| crystal | space group | functional | mean electron effective mass [electron masses] |
|---|---|---|---|
| Ni3Na4Cs2TeSe5 | P-1, No. 2 | ML-DFT (r2SCAN) | 3 |
| TaBiSrBaO6 | Pc, No. 7 | ML-DFT (r2SCAN) | 0.8 |
| ordered MgSe0.75Te0.25 | R-3m, No. 166 | ML-HSE06 with spin-orbit coupling where it matters, over all directions | 0.3 |
| Pu2CuTlS4 | Cmcm, No. 63 | ML-DFT (r2SCAN) | 5 |